# Values estimated by a neural network for known or invented materials (not calculations)

Formula & Functional & Remark & Work of separation W_sep [J/m2] \\
\hline
Au(111)/Sb2AsS2(20-1) interface & ML-r2SCAN+rVV10 & this method failed a lab check & 0.78 \\
SiGe(110)/MgNb2O6(110) interface, coincidence cell 2 & ML-r2SCAN+rVV10 & this method failed a lab check & 1.13 \\